amorphous Be0.8Si0.2O1.2 on monolayer MoS2
functional: ML-r2SCAN with hybrid band edges
remark: a learned potential made the glass; this method failed a lab check
Ec(Be0.8Si0.2O1.2) - Ec(MoS2): 3.46 eV

ThNiGe2 (Cmcm), (101) surface
functional: ML-RPBE
RPBE ΔE_ads(*O): -1.22 eV